Machine-learning estimates, not calculations

Within ML-estimated r²SCAN+rVV10, Cmcm V2B3(010) on F-43m TiPtSn(110) (remark: this method failed a lab check: work of separation) is found to have a work of separation of 3.75 J/m².